Machine-learning estimates

We ran ML-HSE on orthorhombic Ba3Rh(CN)3 [No. 44] and found that its predicted VBM–CBM gap is 0.8 eV.
When La7NdTa8O8N16 [Fmm2] is calculated with ML-HSE (remark: 4f levels left out), the predicted VBM–CBM gap is 1.8 eV.